Learned estimates of DFT results for real and hypothetical materials (not simulated directly):

When a F-for-Se substitution in orthorhombic Gd₄S₄Se₃ (Amm2) is calculated with an ML model of the study of a defect (r2SCAN, against HSE06's band edges) (remark: further charges may be stable), the E_form (mid-gap Fermi level, growth conditions favoring the defect) is 1.0 eV.
When a N-for-O substitution in tetragonal O₈SiSn₃ (I4̄2m) (in the growth that favours it most) is calculated with ML-r2SCAN with HSE06 band edges (remark: further charges may be stable), the midgap formation energy is 2.8 eV.
When an interstitial Ag atom in trigonal Ga₂O₇Sc₂Zn (P3m1) (in the growth that favours it most) is calculated with ML-r2SCAN with HSE06 band edges (remark: further charges may be stable), the midgap formation energy is 3.5 eV.
When Mg on Cu's site in Cu2CdSiSe2S2 (C2) (in the growth that favours it most) is calculated with ML-r2SCAN with HSE06 band edges (remark: further charges may be stable), the midgap formation energy is 0.8 eV.
When a Ca-for-Zr substitution in monoclinic N₄SiZr₂ (P2₁/c) is calculated with an ML model of the study of a defect (r2SCAN, against HSE06's band edges) (remark: further charges may be stable), the E_form (mid-gap Fermi level, growth conditions favoring the defect) is 1.9 eV.
We ran an ML model of the study of a defect (r2SCAN, against HSE06's band edges) on an interstitial H atom in tetragonal Rh₅Sb₅V₄ (I4̄) (remark: further charges may be stable) and found that its E_form (mid-gap Fermi level, growth conditions favoring the defect) is 1.2 eV.
When a Pb vacancy defect in trigonal O₁₅Pb₅Ta₄ (P3̄m1) (in the growth that favours it most) is calculated with ML-r2SCAN with HSE06 band edges (remark: further charges may be stable), the midgap formation energy is 0.1 eV.
We ran ML-r2SCAN with HSE06 band edges on an Ag vacancy defect in tetragonal Ag₂NaPS₄ (I4̄) (in the growth that favours it most) (remark: further charges may be stable) and found that its midgap formation energy is -0.4 eV.